Estimates from a network trained on simulations (not simulated directly):

Q: What does ML-r2SCAN give for the (01-11) surface of Cs2IrF6 (P-3m1)?
A: The energy of filled surface states above the top of the valence band is 0.198 eV.

Q: What does ML-r2SCAN give for NaHf6Si2Bi8 (Fddd)?
A: The abs. cross section per particle volume (small sphere in water, 400–700 nm) is 12.1 μm²/μm³.

Q: What does ML-r2SCAN give for CCdClNS (Pnma)?
A: The r2SCAN band gap without spin-orbit coupling is 3.57 eV.

Q: What does ML-r2SCAN give for AsO₅RaSc (C2/c)?
A: The elastic stiffness constant C66 is 32.4 GPa.

Task: estimate the ML-r2SCAN+rVV10 result for MnSb₃Y₂Zr₃ (P6₃/mcm).
Answer: magnitude of the spin polarisation P at the Fermi energy 1.2 %

Task: estimate the ML-r2SCAN result for LaNiGa11 (C2/m).
Answer: light transmittance τv of a 10 nm layer 11.4 %

Task: estimate the ML-r2SCAN result for BaTlPNO3 (P1).
Answer: ⟨ħω_LO⟩ 31.5 meV

Q: What does ML-r2SCAN give for IrPtTe₆ (C2/m)?
A: The solar absorptance of an opaque sample is 41.2 %.